Estimated by a model fitted to DFT

film of CaMoO4(001) [I41/a] on Rb2PtC2(10-10) [P-3m1] / estimated r2SCAN+rVV10 / W_sep 0.48 J m⁻²
film of HfB12(110) [Fm-3m] on Ga2O3(01-12) [R-3c] / estimated r2SCAN+rVV10 (remark: this method failed a lab check: work of separation) / W_sep 3.09 J m⁻²